Approximate values from a learned model for known or invented materials.

[ML-r2SCAN+rVV10] Bi0.87Sc0.13O1.5 glass (remark: a learned potential made the glass): dens. = 7.94 g/cm³